Every entry in this file is a machine-learned estimate of what the listed functional would return, not a calculated or measured result. Some random noise has been added.

The binding energy (positive if they attract) (between neutral defects) that surrogate hybrid DFT (HSE06) assigns to a defect pair of a substitutional Cl atom and a W interstitial defect (Cl(Si)–Wᵢ) in diamond cubic Si (Fd-3m) is 2.26 eV.
As for interstitial Cl neighboring interstitial Cl in diamond-cubic Ge (Fd-3m), the E_b for neutral pair from neutral constituents (energy released on pairing) with surrogate hybrid DFT (HSE06) comes out at -0.5 eV.
Method: surrogate hybrid DFT (HSE06); property: complex binding energy (positive = bound) for neutral pair from neutral constituents; structure: Be on a lattice site complexed with a Sc interstitial defect in silicon; value: about 2.4 eV.
As for a vacant site bordered by two Se in substitutional positions in Si-I after capturing interstitial Cl, the interstitial detachment energy (cost of moving the added interstitial far from the cluster, all species neutral) with surrogate hybrid DFT (HSE06) comes out at 4.1 eV.
The surrogate hybrid DFT (HSE06) number for the binding energy (neutral pair from neutral constituents, positive means attraction) of the iron-titanium pair (Fe(i)–Ti(Si)) in diamond cubic silicon (Fd-3m) is 1.42 eV.
For reference, the surrogate hybrid DFT (HSE06) binding energy (positive if they attract) (between neutral defects) for a complex of Br at the Si position and interstitial H in zinc-blende Si0.5Ge0.5 (modeled as an ordered alloy) is 1.9 eV.
With surrogate hybrid DFT (HSE06), the binding energy of the complex (positive = bound) for neutral defects for the W_{i}–W_{i} pair in diamond cubic Si is 0.8 eV.
Surrogate hybrid DFT (HSE06) predicts the complex binding energy (energy cost of separating the pair) for neutral pair from neutral constituents for a cadmium–strontium defect pair (Cd_Si–Sr_Ge) in zinc blende Si0.5Ge0.5 (atomically ordered alloy) to be 1.7 eV.
The surrogate hybrid DFT (HSE06) data give the E_bind (neutral defects, > 0 is attractive) for a substitutional Al impurity at the Si site adjacent to a substitutional Pd impurity at the Ge site in zincblende SiGe (modeled as an ordered alloy) as 0.6 eV.
With exchange and correlation described by surrogate hybrid DFT (HSE06), the incremental binding energy (separate cluster and interstitial minus the combined complex, all neutral) for the complex formed when Al at an interstitial site joins a single P4V defect in germanium (Ge) is about 4.50 eV.
Estimated binding energy E_b for neutral defects (positive means attraction) for H in an interstitial position next to Pd in an interstitial position in α-germanium (surrogate hybrid DFT (HSE06)): 0.9 eV.
Next is a nearest-neighbor Sr_{Si}–Bi_{Si} pair in zinc-blende SiGe (chemically ordered alloy), where surrogate hybrid DFT (HSE06) puts the binding energy of the complex (energy released on pairing) for neutral defects at 1.1 eV.
Q: What is the surrogate hybrid DFT (HSE06) trapping energy (energy released when the neutral cluster binds one more neutral interstitial) for a dopant-vacancy complex of composition Ga4V in diamond cubic Si (Fd-3m) with an extra Pd atom between lattice sites attached? A: 2.85 eV.
Using surrogate hybrid DFT (HSE06), we find that the association energy (positive means attraction) for neutral defects for Ca on Ge's site next to interstitial Fe in diamond-cubic Ge (Fd-3m) is 1.97 eV.
As for C on Ge's site next to interstitial N in zinc-blende SiGe (F-43m, an ordered alloy), the complex binding energy (isolated defects minus complex) for neutral defects with surrogate hybrid DFT (HSE06) comes out at 1.1 eV.
Surrogate hybrid DFT (HSE06) pairing energy for neutral defects (positive = bound) for a complex of Bi incorporated on the Ge sublattice and interstitial Co in zinc blende SiGe (atomically ordered alloy): 0.15 eV.
